Estimates, from a fitted model

# ML-estimated enthalpy of formation [eV per atom]; ML-estimated compression modulus [gigapascals]; ML-estimated thermal conductivity [W/(m K)]; ML-estimated Debye temperature θ_D [K]; ML-estimated highest zone-center phonon frequency [THz]
Li3DyS4Pb is -1.5 47 1.19 275 12
Ga4C3 is 0.16 140 10.3 522 22
Y3Si11 is -0.34 90 20.3 474 13
cesium dibromochloride is -1.2 9 0.440 108 8.4
LiTi is 0.07 41 26.0 352 10
Ga0.78Ge0.22 is -0.05 60 31.7 267 7.0
CaPbN2 is -0.31 110 8.4 353 17
ZnMoS3 is -0.9 57 4.21 308 14
SeN is 0.61 13 3.32 172 33
TiNb2NiO8 is -2.7 180 2.16 543 26
Li2ZnO2 is -2.0 90 7.8 585 19
DySe is -2.1 80 20.8 217 5.4
LiAl2 is -0.11 59 70 482 11
Co31Sn20 is -0.09 150 13.1 354 8.5
NdTaFe2O7 is -2.7 170 3.16 454 24
Ga4OF10 is -2.9 76 5.1 444 22
orthorhombic FeClS (Pmmn, #59) is -0.8 26 5.8 252 13
ZrSb is -0.9 100 10.4 300 6.8
SbTeBr0.85I0.15 is -0.31 23 0.75 146 5.7
Al4Se3 is -0.70 45 2.00 316 12
BiRu is 0.17 110 10.2 200 6.0
orthorhombic Na2Te3 (Cmc21, #36) is -0.62 17 0.85 156 5.7
K2Pr2Fe2O7 is -2.6 110 3.86 414 19
WGe is -0.01 230 13.3 398 8.6
CCl2 is -0.19 8 3.67 168 33
Ba2ScGaO5 is -3.1 110 2.30 389 22
CaCr4O7 is -2.5 180 4.18 607 21
V3CuO9 is -2.1 65 3.26 417 29
Pr2Mo3O12 is -2.6 64 2.08 313 28
TiBeFeAg2S5 is -0.8 66 0.95 275 15
LiAg3 is -0.12 78 200 226 7.9
Al5Ga2SbP6 is -0.61 80 12.5 439 14